ML-r2SCAN+U and HSE06 predicts that rhombohedral CaCo(GeO3)2 [R-3] has a static εr of 10.
ML-r2SCAN+U and HSE06 predicts that Sr2PdO2Br2 [I4/mmm] has a static εr of 10.
ML-r²SCAN gives orthorhombic Th7Hf3O20 [Ima2] a static εr of 24.
ML-PBEsol+U predicts that MnPtSbO6 [C2/c] has a static εr of 16.
ML-r2SCAN and HSE06 predicts that Ba2Li2US5 [P1] has a static εr of 13.
ML-PBEsol+U predicts that monoclinic Sb8PdPt7S8 [P2/c] has a static εr of 27.
ML-r2SCAN+U, with HSE06's ε∞ predicts that triclinic MgFeVMo3O14 [P1] has a static εr of 10.
ML-r2SCAN+rVV10 predicts that triclinic Ag8Sn3GeTe8 [P-1] has a static εr of 48.
ML-r²SCAN gives trigonal Rb3Li3Bi2Se3S3 [P-3] a static εr of 14.
ML-r2SCAN and r2SCAN+rVV10 gives Rb2Sb2S6 [Immm] a static εr of 12.
ML-r²SCAN gives monoclinic Ba3YErMoO9 [C2/m] a static εr of 38.
ML-HSE predicts that monoclinic GaAg(SO4)2 [C2/m] has a static εr of 8.
ML-HSE predicts that HfTiO4 [P21/c] has a static εr of 85.
ML-r2SCAN+U and HSE06 predicts that Co3O2(YO3) [Pbam] has a static εr of 15.
ML-r2SCANh gives K3Nb3O6(BO3)2 [P-62m] a static εr of 47.
ML-r²SCAN predicts that tetragonal Ni4OF6 [P42/nmc] has a static εr of 6.1.
ML-HSE predicts that rhombohedral K2Sn(OH)6 [R-3] has a static εr of 7.
ML-HSE predicts that triclinic Pr3Si2O9 [P-1] has a static εr of 14.
ML-r²SCAN predicts that orthorhombic Ni5Al6O14 [Cmc21] has a static εr of 10.
ML-r2SCANh predicts that triclinic Mg4TiN4 [P-1] has a static εr of 12.
ML-r²SCAN gives TbCd3P3 [P63/mmc] a static εr of 29.
ML-r²SCAN predicts that Ba2CaBeSi2O8 [C2/c] has a static εr of 11.
ML-r²SCAN gives monoclinic YSiO2N [C2/c] a static εr of 12.
ML-r2SCAN+U and HSE06 predicts that trigonal Ba3Sr2Mo5P10O40 [P-3] has a static εr of 10.
ML-r2SCAN and r2SCAN+rVV10 gives orthorhombic Sr2SiSe2Te2 [Ama2] a static εr of 11.
ML-r2SCANh gives monoclinic CuWO4 [P2/c] a static εr of 15.
ML-r²SCAN predicts that monoclinic YLa3N4 [P2/c] has a static εr of 167.
ML-r2SCAN+U and HSE06 predicts that monoclinic AsV3O9 [Cc] has a static εr of 10.
ML-r2SCAN0 gives tetragonal K9Rb3Re4Se5O15 [P-421m] a static εr of 6.2.
ML-HSEsol gives orthorhombic CaAl2O4 [Pnma] a static εr of 11.
ML-PBEsol+U gives rhombohedral EuSn(BO3)2 [R-3] a static εr of 10.
ML-r2SCAN and r2SCAN+rVV10 predicts that RbY2AsS2 [P-3m1] has a static εr of 15.